| compound | system | functional | lattice thermal conductivity [W/(m K)] |
|---|---|---|---|
| antifluorite sodium monoxide | temp. 300 K | ML-r2SCAN | 10.4 |